Rough figures, taken from calculations and perturbed at random.

The value we adopt for the approximate HSE06 metastable charge-state transition level (3+/2+) referenced to the VBM of the As_N–Li_Ga complex in wurtzite gallium mononitride (remark: As_N–Li_Ga(+2) can rearrange into a lower defect; As_N–Li_Ga(+2) has rearranged away from the named sites; As_N–Li_Ga can rearrange into a lower defect) is about -0.52 eV.
Note that the approximate HSE06 metastable charge-state transition level (0/-) referenced to the VBM for the point defect C_O in ordered Hf0.5Zr0.5O2 (Pc, ordered alloy) is about 3.43 eV.
Approximate HSE06 metastable charge-state transition level (2+/+) referenced to the VBM for the C_N–V_Al complex in wurtzite aluminium nitride (remark: C_N–v_Al(+2) can rearrange into a lower defect; C_N–v_Al(+2) may not be converged; C_N–v_Al can rearrange into a lower defect): about 3.73 eV.
What does approximate r2SCAN give for the metastable charge-state transition level (-/2-) referenced to the VBM of the Ge_Zr–Sc_Zr complex in baddeleyite (zirconium(IV) oxide)? 3.1 eV.
Method: approximate HSE06; property: metastable charge-state transition level (0/-) referenced to the VBM; structure: the F_O–Mg_Ti complex in rutile titanium(IV) oxide (P42/mnm) (remark: sensitive to the host's soft mode); value: -0.13 eV.
Result for the Hf_In–V_In complex in cubic diindium trioxide (remark: the host may rearrange around Hf_In–v_In(+1)), approximate r2SCAN level, metastable charge-state transition level (+/0) referenced to the VBM: about 1.00 eV.
In the approximate HSE06 description of C on O's site next to Ti on In's site in bixbyite In2O3 (Ia-3), the metastable charge-state transition level (3+/2+) referenced to the VBM is about 1.57 eV.
The metastable charge-state transition level (-/2-) referenced to the VBM that approximate HSE06 assigns to Hf on La's site next to a vacancy of La in hexagonal La2O3 (P-3m1) is 1.48 eV.
For the Al_Si–As_Si complex in quartz (silicon(IV) oxide) (P3221), approximate HSE06 gives the metastable charge-state transition level (0/-) referenced to the VBM as about 5.8 eV.
Density functional theory with approximate r2SCAN puts the metastable charge-state transition level (0/-) referenced to the VBM for a vacancy of Ge next to interstitial F in zinc-blende SiGe (F-43m, an ordered alloy) (remark: v_Ge–F_i(0) can rearrange into a lower defect; v_Ge–F_i can rearrange into a lower defect) at 0.08 eV.
The approximate r2SCAN functional places the metastable charge-state transition level (0/-) referenced to the VBM for the Sn_Hf–Cu_i complex in monoclinic hafnium(IV) oxide at about 3.48 eV.
Density functional theory with approximate HSE06 puts the metastable charge-state transition level (+/0) referenced to the VBM for a vacancy of O next to a vacancy of O in theta-Al2O3 (C2/m) at about 3.33 eV.
